Mg2NiSb4Zr4 (space group I4/mmm, #139) was studied in ML-r²SCAN, where its plasma energy equals 2.55 eV.

Within ML-r²SCAN, CdNa3O5Sb (space group R3m, #160) is found to have a bulk elastic modulus of 92 GPa.

Ti2AlN (0001)/AgI (111)A, lattice match 3 was studied in ML-r2SCAN+rVV10 (remark: this method failed a lab check), where its work of separation W_sep equals 2.12 J/m².

Within ML-HSE, F on O's site in TeO2 (space group Fdd2) (remark: further charges may be stable) is found to have a (0/-1) thermodynamic transition level above the valence band edge of 3.08 eV.

Within ML-r2SCAN with HSE06's shift, amorphous TiSiON (18.6 at.% Ti, 18.6 at.% Si, 40.3 at.% O and 22.6 at.% N) (remark: a learned potential made the glass; this method failed a lab check) is found to have a predicted Eg (Tauc) of 3.40 eV.

A (10-11)-oriented surface of F9NaSn2 (space group P-3c1, #165) (from the bulk band edges) was studied in ML-HSE, where its ionization potential equals 11.99 eV.

A (0 0 1)-oriented surface of Co5ScTi2Zn17 (space group Immm, #71) was studied in ML-r²SCAN, where its E_vac − EF equals 4.18 eV.

Within ML-r2SCAN, without spin-orbit coupling, averaged at 300 K, Ba2CdIrO6 (space group Fm-3m, #225) is found to have an average effective mass of holes of 2.39 m_0.

Within ML-r2SCAN with HSE06's shift, amorphous aluminum strontium lanthanum oxide (Al0.85Sr0.09La0.06O1.455) (remark: a learned potential made the glass; this method failed a lab check) is found to have a predicted Eg (Tauc) of 6.04 eV.

A (2 1 1)-oriented surface of MnPt3 (space group Pm-3m, #221) was studied in ML-r²SCAN, where its E_vac − EF equals 4.93 eV.

Within ML-r²SCAN, BaZr3Ir2 (space group P21/c) is found to have an electron-phonon resistivity at 300 K of 103 micro-ohm cm.

Nb2RuPdSn2 (space group I-42d) was studied in ML-r²SCAN, where its effective mass of electrons equals 0.48 m_0.

A neutral S vacancy in In3Ga3SbAsS12 (space group Fddd) (S-rich) was studied in ML-r2SCAN+rVV10, where its formation enthalpy equals 1.40 eV.

A neutral Te vacancy defect in Nb2Te3 (space group C2/m, #12) (Te-rich) was studied in ML-r2SCAN+rVV10, where its formation enthalpy equals 2.55 eV.

An isolated Mo solute atom in face-centered cubic wolfram was studied in ML-r²SCAN, where its solution energy E_sol (elemental solute reference) equals -0.11 eV.

Within ML-r²SCAN, the AlGaN2 (0001)–VN interface is found to have an interfacial energy of 0.99 J/m².

Within an ML model of a dielectric-dependent hybrid + spin-orbit coupling, the La0.5Y0.5Al0.75Sc0.25O3/BiGa0.5Al0.5O3 heterojunction, strained to NdScO3 (001) (remark: this method failed a lab check) is found to have a valence band offset of La0.5Y0.5Al0.75Sc0.25O3 with respect to BiAl0.5Ga0.5O3 of -0.88 eV.

A (0 0 1)-oriented surface of Dy6HgSb16Sr (space group P21/m, #11) was studied in ML-r2SCAN+rVV10, where its specific surface energy equals 0.67 J/m².

Within ML-r2SCAN+rVV10 with HSE06 band edges, P-3m1 TiSe2(0001) on Cm B4C(010) (remark: this method failed a lab check) is found to have a Schottky barrier height for electrons of 2.26 eV.

Within ML-r2SCAN+rVV10, without spin-orbit coupling, averaged at 300 K, over all directions, Br6CdCl2HfSn2 (space group P41, #76) is found to have an average effective mass of holes of 1.91 m_0.

a CoSi2 (110) contact to ML GeSe was studied in ML-r2SCAN+rVV10, where its Wad (unrelaxed) equals 1.85 J/m².

Au4GeSbSr3 (space group P-1, #2) was studied in ML-r²SCAN, where its bulk elastic modulus equals 56 GPa.

P-6m2 ZrTe(10-10) on C2/m Lu2Si2O7(110) was studied in ML-r2SCAN+rVV10 with HSE06 band edges (remark: this method failed a lab check), where its Schottky barrier height for electrons equals 3.34 eV.

CuZn (110) on BaO-terminated BaZrO3 (001) was studied in ML-r2SCAN+rVV10 (remark: this method failed a lab check), where its work of separation W_sep equals 0.80 J/m².

Within ML-r2SCAN on a learned potential's paths, Cu vacancy migration in copper(II) gallate (space group Fd-3m, #227) (ion charge: 2, path: the easiest) is found to have an E_mig of 0.70 eV.

ScTlIn2S7 (space group P-1) was studied in ML-r2SCAN+rVV10, where its valence-band hole effective mass equals 1.61 m_0.

Within ML-r2SCAN+rVV10, amorphous zirconium magnesium oxide (Mg/(Zr+Mg) = 0.46) (remark: a learned potential made the glass) is found to have an energy of formation of -3.38 eV atom⁻¹.

Ba3Ga8Sn3 (space group C2/m) was studied in ML-r²SCAN (remark: without LO-TO splitting), where its highest phonon wavenumber at q = 0 (without LO–TO splitting) equals 204 1/cm.

Within ML-r2SCAN+rVV10 with HSE06 band edges, Bi12SiO20 (110) with a Ba4As2O (001) overlayer is found to have a valence band offset of Ba4As2O with respect to Bi12SiO20 of 2.23 eV.

Within ML-r²SCAN, amorphous tin zinc silicon oxide (Zn/(Sn+Zn+Si) = 0.21, Si/(Sn+Zn+Si) = 0.11) (remark: a learned potential made the glass) is found to have an ε(0) of 13.5.

Within ML-r2SCAN+rVV10, Cd4GeMg3S8 (space group P21/c, #14) (at 300 K) is found to have a phonon thermal conductivity of the isotopically pure crystal of 1.46 W/mK.